Within ML-r2SCAN meta-GGA, Sr2CaAlWN5 (space group P-1) is found to have a m_e* of 1.24 mₑ.
Within ML-r2SCAN+rVV10, a dilute Ga solute in Sb (space group R-3m) is found to have a solution enthalpy referenced to the pure solute element of 0.24 eV.
Within ML-r2SCAN meta-GGA, Zn3W8 (space group Pm-3m) is found to have an elastic shear modulus of 119 GPa.
Within ML-r2SCAN meta-GGA, Al0.61Si0.39O1.03N0.44 glass (remark: a learned potential made the glass) is found to have a predicted E_g including tail states of 3.41 eV.